# Learned estimates of DFT results for possibly hypothetical materials (not simulated directly)

With ML-r²SCAN, we obtain for Sc2Pt3Sn2 in R3m an estimated band gap including spin-orbit coupling of 0.00 eV. With ML-HSE, we obtain for Tl$_2$Zn$_3$(SeO$_3$)$_4$ in #15 an estimated band gap including spin-orbit coupling of 4.92 eV. With ML-r2SCAN+rVV10, we obtain for Rb₆US₆ in R3̄ an estimated band gap including spin-orbit coupling of 1.09 eV. Calculations on Cs$_4$PoS in #123 with ML-HSE yield an estimated band gap including spin-orbit coupling of 1.78 eV. Calculations on CuCoSe$_2$ in #47 with ML-HSE yield an estimated band gap including spin-orbit coupling of 0.03 eV. With ML-r²SCAN, we obtain for Ac3VRbO in P21/m an estimated band gap including spin-orbit coupling of 0.00 eV. Calculations on CaCdSi$_2$As$_4$ in #82 with ML-r2SCAN+rVV10 yield an estimated band gap including spin-orbit coupling of 1.21 eV. Calculations on Rb5LaBi4SO10 in P-1 with ML-HSE yield an estimated band gap including spin-orbit coupling of 2.60 eV.